Estimated by a model fitted to DFT

crystal  functional  remark  work of separation [J/m²]
trigonal HfTe2(0001)/orthorhombic Ag2SeO4(011) stack  ML-predicted r²SCAN+rVV10  this method failed a lab check: work of separation  0.42
trigonal CaI2(0001)/α-GaGeTe(0001) stack  ML-predicted r²SCAN+rVV10  -  0.15
cubic Mg3NF3(100)/cubic KBr(100) stack  ML-predicted r²SCAN+rVV10  -  0.34
tetragonal W5Si3(101)/tetragonal TiGa3(101) stack  ML-predicted r²SCAN+rVV10  -  4.16